{"formula": "SnSi2N2", "sg": "Cmc21", "case": "neutral Sn vacancy, Sn-rich", "xc": "ML-r2SCAN", "formation energy E_f [eV]": 2.60}
{"formula": "Mo2O3S", "sg": "P3m1", "case": "neutral S vacancy, S-rich", "xc": "ML-r²SCAN+rVV10", "formation energy E_f [eV]": 3.02}
{"formula": "La3Zn2In3O11", "sg": "No. 147", "case": "neutral O vacancy (V_O), oxygen chemical potential at its upper limit", "xc": "ML-r2SCAN", "formation energy E_f [eV]": 4.08}
{"formula": "Rb2Pd3Se4", "sg": "Fmmm", "case": "neutral Se vacancy, Se-rich", "xc": "ML-r2SCAN", "formation energy E_f [eV]": 2.19}
{"formula": "KSc12Te15", "sg": "No. 189", "case": "neutral Sc vacancy (V_Sc), scandium chemical potential at its upper limit", "xc": "ML-r²SCAN+rVV10", "formation energy E_f [eV]": 1.18}
{"formula": "LaAuCd5", "sg": "P4/mmm", "case": "neutral Cd vacancy, Cd-rich", "xc": "ML-r2SCAN", "formation energy E_f [eV]": 0.82}
{"formula": "MgFe2V3O8", "sg": "No. 166", "case": "neutral O vacancy (Vac_O), oxygen chemical potential at its upper limit", "xc": "ML-r2SCAN", "formation energy E_f [eV]": 5.22}
{"formula": "NH4Cd2F5", "sg": "Pnma", "case": "neutral H vacancy, H-rich", "xc": "ML-r2SCAN", "formation energy E_f [eV]": 3.01}
{"formula": "Sc5TlGa2", "sg": "No. 140", "case": "neutral Tl vacancy (V_Tl), thallium chemical potential at its upper limit", "xc": "ML-r2SCAN", "formation energy E_f [eV]": 3.12}
{"formula": "AlTe", "sg": "No. 160", "case": "neutral Te vacancy (V_Te), tellurium chemical potential at its upper limit", "xc": "ML-r²SCAN+rVV10", "formation energy E_f [eV]": 3.15}
{"formula": "Hf2Au8Al", "sg": "Immm", "case": "neutral Au vacancy, Au-rich", "xc": "ML-r2SCAN", "formation energy E_f [eV]": 0.67}
{"formula": "Hf8ZrTi25B4P15", "sg": "No. 87", "case": "neutral Ti vacancy (V_Ti), titanium chemical potential at its upper limit", "xc": "ML-r2SCAN", "formation energy E_f [eV]": 1.37}